compound; theory; remark; result
β-Al0.75In0.5Ga0.75O3/β-(Al0.75In0.25)2O3 heterostructure grown on β-Al0.75In0.25GaO3(010); an ML model of a dielectric-dependent hybrid + spin-orbit coupling; this method failed a lab check; barrier height for electrons going from β-Al0.75In0.5Ga0.75O3 to β-Al1.5In0.5O3 0.88 eV
Sr0.5Pb0.5Zr0.25Hf0.75O3/KNbO3 heterostructure grown on SrTiO3(001); an ML model of a dielectric-dependent hybrid + spin-orbit coupling; this method failed a lab check; barrier height for electrons going from Sr0.5Pb0.5Zr0.25Hf0.75O3 to KNbO3 -1.97 eV
BaTiO3/BiAl0.25Sc0.75O3 on AgNbO3(001); an ML model of a dielectric-dependent hybrid + spin-orbit coupling; this method failed a lab check; barrier height for electrons going from BaTiO3 to BiAl0.25Sc0.75O3 0.99 eV
AgNb0.5Sb0.5O3/BiGaO3 on LaLuO3(001); an ML model of a dielectric-dependent hybrid + spin-orbit coupling; this method failed a lab check; barrier height for electrons going from AgNb0.5Sb0.5O3 to BiGaO3 0.20 eV
BaHf0.5Ge0.5O3/La0.5Y0.5ScO3 on BaSnO3(001); an ML model of a dielectric-dependent hybrid + spin-orbit coupling; this method failed a lab check; barrier height for electrons going from BaHf0.5Ge0.5O3 to La0.5Y0.5ScO3 0.22 eV
AgTa0.25Nb0.75O3/KNbO3 heterostructure grown on SrTiO3(001); an ML model of a dielectric-dependent hybrid + spin-orbit coupling; this method failed a lab check; barrier height for electrons going from AgTa0.25Nb0.75O3 to KNbO3 -0.17 eV
SrSn0.75Ti0.25O3/K0.5Ag0.5NbO3 heterostructure grown on SrZr0.25Hf0.75O3(001); an ML model of a dielectric-dependent hybrid + spin-orbit coupling; this method failed a lab check; barrier height for electrons going from SrSn0.75Ti0.25O3 to K0.5Ag0.5NbO3 -1.52 eV
Sr0.5Ca0.5HfO3/PbTiO3 heterostructure grown on PbZr0.25Ti0.75O3(001); an ML model of a dielectric-dependent hybrid + spin-orbit coupling; this method failed a lab check; barrier height for electrons going from Sr0.5Ca0.5HfO3 to PbTiO3 -2.56 eV
β-(In0.25Ga0.75)2O3/β-Ga2O3 heterostructure grown on β-Al0.25Ga1.75O3(−201); an ML model of a dielectric-dependent hybrid + spin-orbit coupling; this method failed a lab check; barrier height for electrons going from β-In0.5Ga1.5O3 to β-Ga2O3 0.21 eV
Y0.5Bi0.5Al0.25In0.75O3/YScO3 heterostructure grown on SrTiO3(001); an ML model of a dielectric-dependent hybrid + spin-orbit coupling; this method failed a lab check; barrier height for electrons going from Y0.5Bi0.5Al0.25In0.75O3 to YScO3 1.82 eV
β-(Al0.75Ga0.25)2O3/β-(Al0.625Ga0.375)2O3 heterostructure grown on β-Al0.25Ga1.75O3(010); an ML model of a dielectric-dependent hybrid + spin-orbit coupling; this method failed a lab check; barrier height for electrons going from β-Al1.5Ga0.5O3 to β-Al1.25Ga0.75O3 -0.18 eV
CaSn0.75Ge0.25O3/LaAl0.5In0.5O3 heterostructure grown on LaAl0.75Sc0.25O3(001); an ML model of a dielectric-dependent hybrid + spin-orbit coupling; this method failed a lab check; barrier height for electrons going from CaSn0.75Ge0.25O3 to LaAl0.5In0.5O3 1.96 eV